BaCu2TiS4 [Pa-3], copper-site boron; ML-r²SCAN with HSE06 band edges (remark: further charges may be stable); E(−/0) - E_VBM 2.0 eV
barium orthostannate [I4/mmm], native tin interstitial; ML-r²SCAN with HSE06 band edges (remark: further charges may be stable); E(0/+) - E_VBM 3.5 eV